amorphous Zr0.6Nd0.4O1.8 on monolayer WS2; ML-r2SCAN with hybrid band edges (remark: a learned potential made the glass; this method failed a lab check; 4f levels left out); electron tunneling barrier 2.58 eV
PbPtS (space group P213); ML-r2SCAN+rVV10; mean κ_lat at room temperature with no phonon–isotope scattering (r2SCAN phonon BTE) 9.4 W/m·K
face-centered cubic Pd, isolated Be impurity; ML-r2SCAN; heat of solution ΔH_sol from the pure element -1.46 eV
ordered K₀.₅Na₀.₅SmCu₂Cl₈ (space group P3, no. 143); ML-r2SCAN+rVV10; formation energy from the elements -1.66 eV atom⁻¹
InNbO₄(110) [P2/c]/SiGe(110) [F-43m] heterostructure; ML-r2SCAN+rVV10 with HSE06 band edges; VBM of InNbO₄ relative to SiGe -3.83 eV
HfScAs₂ (space group R-3m, no. 166), (01-18) face; ML-r2SCAN; E_surf 0.81 J/m2
AuTi₆Sb (space group Pm-3, no. 200), (210) face; ML-PBEsol; work function φ 3.95 eV
In4Sb2S9 (space group P-3c1); ML-r2SCAN; bulk modulus 73 GPa
NiSi₂/H-terminated diamond(111); ML-r2SCAN; interfacial energy γ 0.16 J/m2
In₀.₅₆₂₅Ga₀.₄₃₇₅As₀.₈₇₅Sb₀.₁₂₅/In₀.₂₅Al₀.₃₇₅Ga₀.₃₇₅As interface, coherently strained to (001)-oriented InP; ML-HSE06 + spin-orbit coupling (remark: this method failed a lab check); CBM of In₀.₂₅Al₀.₃₇₅Ga₀.₃₇₅As relative to In₀.₅₆₂₅Ga₀.₄₃₇₅As₀.₈₇₅Sb₀.₁₂₅ 0.47 eV
selenium in nickel at 550 K; ML-r2SCAN; Gibbs free energy of grain boundary segregation -0.92 eV
La2SnSe (space group R-3m); ML-r2SCAN+rVV10; formation energy from the elements -1.58 eV atom⁻¹
Na₂As₂PbS₅ (space group P3, no. 143); ML-r2SCAN; effective mass of a hole (m*h) 1.09 m0
ordered Al₀.₈₇₅Sc₀.₁₂₅N (space group R3m, no. 160), antisite N on the Sc sublattice (N_{Sc}); ML-HSE06 (remark: further charges may be stable); transition level ε(-/0) measured from the VBM 2.77 eV
Si₂Pt₁₃Rh₇ (space group R3m, no. 160); ML-r2SCAN; intraband plasma frequency 4.19 eV
melt-quenched amorphous As₂₈Mg₁₅Sb₁₄Hf₄₃; ML-r2SCAN with HSE06's shift (remark: a learned potential made the glass; this method failed a lab check); predicted Tauc gap 2.22 eV
Hf₄PSe₅ (space group R3, no. 146); ML-HSE06; predicted band gap 0.00 eV
CuSc₂Sb₃ (space group P6/mmm, no. 191); ML-r2SCAN; bulk modulus 73 GPa
Bi3PF6 (space group Pbcm); ML-HSE06; predicted band gap 1.88 eV
Pt5Ga3 on InGaP2(110); ML-r2SCAN; interfacial energy γ 0.44 J/m2
Cu₇V₂₁Ho₅S₄₀ (space group C222₁, no. 20); ML-r2SCAN; intraband plasma frequency 0.44 eV
CoYSi (space group P2₁, no. 4), (102) face; ML-PBEsol; E_surf 1.62 J/m2
Ca3Te2Cl2 (space group C2/m); ML-r2SCAN+rVV10; elastic shear modulus 17.3 GPa
Cu₇In₁₁ScY (space group Immm, no. 71), (112) face; ML-r2SCAN; E_surf 0.81 J/m2